Rough figures, taken from calculations and perturbed at random

Formula & Symmetry & System & Theory & Remark & Result \\
\hline
InGaZnO4 & P2/m & F_O-Li_Zn complex, an ordered alloy & approximate HSE06 & - & depth of the +2/+1 level below the CBM 3.35 eV \\
wurtzite GaN & - & Ca_Ga substitutional defect with the Fe_Ga substitutional defect as its nearest neighbour & approximate HSE06 & - & depth of the +1/0 level below the CBM 2.93 eV \\
m-HfO2 & - & nearest-neighbour pair of Al substituting for Hf and Ca occupying one Hf site & approximate HSE06 & the host may rearrange around Al_Hf–Ca_Hf(-1) & CBM-referenced depth of ε(-1/-3) 3.89 eV \\
alpha-quartz SiO2 & P3221 & Mg_Si-F_i complex & approximate HSE06 & Mg_Si–F_i(-3) may not be converged; Mg_Si–F_i can rearrange into a lower defect & -2/-3 level below the conduction band minimum 3.2 eV \\
bixbyite In2O3 & Ia-3 & Mo on In's site next to Zr on In's site & approximate HSE06 & - & +4/+3 transition level relative to the CBM (downward) 0.92 eV \\
silicon & - & single O interstitial adjacent to a single S atom replacing Si & approximate HSE06 & - & distance of the +1/0 level below the conduction band 0.92 eV \\
rhombohedral LaAlO3 & R-3c & complex of a vacancy left by a missing Al atom and Hf at a site normally held by Al at nearest-neighbour separation & approximate HSE06 & the host may rearrange around Hf_Al–v_Al(+2); the host may rearrange around Hf_Al–v_Al(+1) & E_C − ε(+2/+1) 4.98 eV \\
4H-SiC & P63mc & substitutional N on the C site and one Ti atom in place of a host Si atom side by side & approximate HSE06 & - & +1/0 thermodynamic level below the CBM 0.63 eV \\
monoclinic ZrO2 & - & interstitial F & approximate HSE06 & F_i(+1) can rearrange into a lower defect; the host may rearrange around F_i(0); F_i can rearrange into a lower defect & ε(+1/0) measured down from the conduction band edge 4.91 eV \\
zinc-blende GaAs & - & nearest-neighbor pair of the Ga vacancy and In in place of one Ga atom & approximate HSE06 & In_Ga–v_Ga can rearrange into a lower defect & CBM-referenced depth of ε(0/-1) 1.36 eV \\
α-Al2O3 & - & Zn_Al substitutional defect in the first coordination shell of one Si atom in place of a host Al atom & approximate HSE06 & - & transition level below conduction band (+2/+1) 7.85 eV \\
bixbyite Y2O3 & - & Hf atom occupying an Y site next to interstitial O & approximate HSE06 & - & +2/+1 thermodynamic level below the CBM 5.33 eV \\